# Machine-learning estimates for possibly hypothetical materials

Fe<sub>44</sub>Co<sub>20</sub>Sc<sub>18</sub>B<sub>18</sub> glass
functional: ML-r2SCAN
remark: a learned potential made the glass
formation energy: -0.07 eV/atom

Ga<sub>16</sub>Sb<sub>42</sub>N<sub>5</sub>H<sub>37</sub> glass (2.273 g/cm3)
functional: ML-r²SCAN+rVV10
remark: a learned potential made the glass
formation energy: 0.08 eV/atom

Ge<sub>33</sub>Sb<sub>23</sub>Se<sub>44</sub> glass
functional: ML-r²SCAN+rVV10
remark: a learned potential made the glass
formation energy: -0.08 eV/atom

Ge<sub>50</sub>Sb<sub>50</sub> glass
functional: ML-r²SCAN+rVV10
remark: a learned potential made the glass
formation energy: 0.17 eV/atom

amorphous Zn76Ni24 oxide
functional: ML-r²SCAN+rVV10
remark: a learned potential made the glass
formation energy: -1.48 eV/atom

amorphous Zr50P36Y14 oxynitride with 24% N
functional: ML-r²SCAN+rVV10
remark: a learned potential made the glass
formation energy: -2.85 eV/atom

42.9Ta<sub>2</sub>O<sub>5</sub>·32.9ZrO<sub>2</sub>·24.3TiO<sub>2</sub> glass
functional: ML-r²SCAN+rVV10
remark: a learned potential made the glass
formation energy: -3.20 eV/atom

59.8Ta<sub>2</sub>O<sub>5</sub>·27.1Al<sub>2</sub>O<sub>3</sub>·13.1HfO<sub>2</sub> glass
functional: ML-r²SCAN+rVV10
remark: a learned potential made the glass
formation energy: -3.11 eV/atom